Surrogate-model predictions for known or invented materials

ML-r2SCAN run on NiCo2ZnY13 in P-3m1, no. 164 (remark: without LO-TO splitting) finished: highest zone-center phonon = 186 cm-1
ML-r²SCAN+rVV10 run on Cd3Cs6Br8Cl4 in R-3, no. 148 (remark: without LO-TO splitting) finished: highest zone-center phonon = 228 cm-1
ML-r2SCAN run on Ag2Hf(IO3)6 in R-3 (remark: without LO-TO splitting) finished: highest zone-center phonon = 833 cm-1
ML-r²SCANh run on ZnHgI2 in I-4m2, no. 119 (remark: without LO-TO splitting) finished: highest zone-center phonon = 187 cm-1
ML-r2SCAN run on Mn9Fe2Ni2Rh3 in P4/mmm (remark: without LO-TO splitting) finished: highest zone-center phonon = 292 cm-1
ML-r2SCAN run on Cs6Mg2As12O25 in C2 (remark: without LO-TO splitting) finished: highest zone-center phonon = 902 cm-1
ML-HSE06 run on Ag3Li4Sc7SnO16 in R3m (remark: without LO-TO splitting) finished: highest zone-center phonon = 706 cm-1
ML-r2SCAN run on Ca3AsPd4O12 in R3m, no. 160 (remark: without LO-TO splitting) finished: highest zone-center phonon = 690 cm-1
ML-r²SCAN+rVV10 run on Sc3ZrSiAsSe9 in C2/m, no. 12 (remark: without LO-TO splitting) finished: highest zone-center phonon = 401 cm-1
ML-r2SCAN run on NbNa5O5 in C2/m, no. 12 (remark: without LO-TO splitting) finished: highest zone-center phonon = 715 cm-1
ML-r2SCAN run on Cu4ThNa2S5 in C2/m, no. 12 (remark: without LO-TO splitting) finished: highest zone-center phonon = 346 cm-1
ML-r²SCAN+U run on Fe3YBa2O8 in P4/mmm, no. 123 (remark: without LO-TO splitting) finished: highest zone-center phonon = 678 cm-1
ML-r2SCAN run on CsEr(SO3)Cl2 in P21/c (remark: without LO-TO splitting) finished: highest zone-center phonon = 1144 cm-1
ML-r2SCAN run on Mg14Pd9Pt9 in P4/mmm (remark: without LO-TO splitting) finished: highest zone-center phonon = 296 cm-1
ML-r2SCAN run on SnCdLa2S6 in P21/c, no. 14 (remark: without LO-TO splitting) finished: highest zone-center phonon = 331 cm-1
ML-r²SCAN+rVV10 run on Y2TeS2 in P-3m1, no. 164 (remark: without LO-TO splitting) finished: highest zone-center phonon = 299 cm-1
ML-r²SCAN+rVV10 run on VAu3Se4 in P-43m, no. 215 (remark: without LO-TO splitting) finished: highest zone-center phonon = 303 cm-1
ML-r²SCAN+rVV10 run on Si8H24Cl4N2Pb in Cmc21 (remark: without LO-TO splitting) finished: highest zone-center phonon = 2564 cm-1
ML-r²SCAN+U run on Mn3CaO5 in P62, no. 171 (remark: without LO-TO splitting) finished: highest zone-center phonon = 638 cm-1
ML-r2SCAN run on Li7TaO6 in R3 (remark: without LO-TO splitting) finished: highest zone-center phonon = 761 cm-1
ML-r²SCAN+U run on VTl3TiCl9 in C2/m, no. 12 (remark: without LO-TO splitting) finished: highest zone-center phonon = 330 cm-1
ML-r²SCAN+rVV10 run on In3TeF7 in Aem2, no. 39 (remark: without LO-TO splitting) finished: highest zone-center phonon = 502 cm-1
ML-HSE06 run on Mo2Mg4O9 in P-3c1, no. 165 (remark: without LO-TO splitting) finished: highest zone-center phonon = 800 cm-1
ML-r²SCANh run on SrAgCuSe2 in C2/m (remark: without LO-TO splitting) finished: highest zone-center phonon = 199 cm-1